Surrogate-model predictions for possibly hypothetical materials

With ML-r²SCAN+U, we obtain for Ba2In2O5 [Ama2] an estimated least direct gap of 1.49 eV.

Calculations on CaICl [Pnma] with ML-r²SCAN+rVV10 shifted to the HSE06 gap yield a refractive index at 589 nm (along c) of 1.90.

With ML-DFT (r2SCAN), we obtain for C$_{13}$H$_{18}$N$_2$O$_5$ [No. 4] a r2SCAN gap without the coupling of 3.72 eV.

With ML-DFT (r2SCAN), we obtain for VO$_2$F [No. 9] a mean phonon frequency of 394 cm-1.

Calculations on Zr$_3$PtGa$_5$ [No. 189] with ML-DFT (r2SCAN) yield a reflectance (633 nm) of 52.9 %.

Calculations on the interface of Al$_{0.625}$In$_{0.375}$P with Al$_{0.125}$Ga$_{0.875}$As$_{0.625}$P$_{0.375}$ on a (001) GaAs substrate with ML-HSE06 + SOC yield an estimated second layer's gap of 1.73 eV.

With ML-r²SCAN+rVV10, we obtain for AuCd3F [Cmmm] an absorption of a small sphere in water (700 to 1350 nm) of 5.88 μm²/μm³.

With ML-r²SCAN+rVV10, we obtain for Ag$_2$HgGeTe$_4$ [No. 14] an isochoric specific heat at 298 K of 0.193 J/(g K).